These calculated values have been blurred a little, so none is exact.

Going by approximate HSE06 + spin-orbit coupling, the shift of the electron barrier for substitutional B on Si site 2 (1 Zr and 4 Si neighbors) in layer 2 of the a-Zr0.50Si0.50/Si interface (sample 2) should be about 0.6 eV.
Modelling substitutional In on Si site 1 (2 Ge and 2 Si neighbours) in plane 4 of the a-Ti0.50(Si,Ge)0.50/Si0.5Ge0.5 contact (wide sample 7) with approximate r2SCAN (VASP, relaxed), one finds that the shift of the electron barrier is 0.32 eV.
Approximate r2SCAN (VASP, relaxed, spin orbit: False) | the amorphous Ti0.50(Si,Ge)0.50 contact to Si0.5Ge0.5 with Sb replacing Ge in the film (wide sample 6, site 20, neighbouring atoms 7 Ti, 1 Ge and 1 Si) | shift of the electron barrier | -0.1 eV
With the approximate HSE06 + spin-orbit coupling functional, the shift of the electron barrier for substitutional As on Si site 1 (1 Mo and 4 Si neighbors) in layer 1 of the a-Mo0.33Si0.67/Si interface (sample 1) works out to about 0.06 eV.
For substitutional Ga on Si site 4 (2 Co and 3 Si neighbors) in layer 2 of the a-Co0.50Si0.50/Si interface (sample 1), approximate HSE06 (Ansatz, unrelaxed, k points: 2) gives the shift of the electron barrier as 0.05 eV.
With exchange and correlation described by approximate r2SCAN (VASP, unrelaxed), the shift of the electron barrier for interstitial S in the amorphous film of an a-Ti0.50(Si,Ge)0.50/Si0.5Ge0.5 contact (site 3, 3 Ti, 1 Ge and 3 Si neighbors, sample 10) is about -0.08 eV.
Approximate HSE06 + spin-orbit coupling puts the shift of the electron barrier for the indium impurity occupying silicon site 2 in plane 3, surrounded by 4 Si, at an amorphous Ti0.50Si0.50 contact on silicon (sample 1) at 0.4 eV.
Entry for the In-doped Si0.5Ge0.5/a-Ti0.50(Si,Ge)0.50 junction (wide sample 9, dopant on Si site 2 in plane 1, next to 1 Ti + 1 Ge + 3 Si): approximate r2SCAN (Ansatz, unrelaxed) shift of the electron barrier = about 0.0 eV.
The table lists the approximate r2SCAN (VASP, relaxed) shift of the electron barrier for the S-on-Ge defect in atomic layer 4 (site 4, next to 3 Ge and 1 Si atoms) of the Si0.5Ge0.5/amorphous Ti0.50(Si,Ge)0.50 junction, sample 2 as about -0.32 eV.
